## Cs5CuSb2 [R-3m, rhombohedral]
ML-r2SCAN and r2SCAN+rVV10 results
high-frequency dielectric constant: 6.2

## Ta8TcB4MoC4 [Immm, orthorhombic]
ML-r²SCAN results
electron-phonon resistivity at 300 K: 32 μΩ·cm

## Mg2TaN3 [Cc, monoclinic]
ML-r2SCAN, quasi-harmonic to first order results
mean linear thermal expansion coefficient at 300 K from r2SCAN: 8 10⁻⁶/K

## CaYbIn [P63/mmc, hexagonal]
ML-r²SCAN results
estimated band gap: 0.0 eV